Estimates for ideal, clean interfaces

{"formula": "Pnnm CuSe2(010) on P63mc CdSe(10-10)", "xc": "ML-r2SCAN+rVV10", "remark": "this method failed a lab check: work of separation", "W_sep [J m-2]": 0.29}
{"formula": "Ga(111) with a LiZn(111) overlayer", "xc": "ML-r2SCAN+rVV10", "W_sep [J m-2]": 1.7}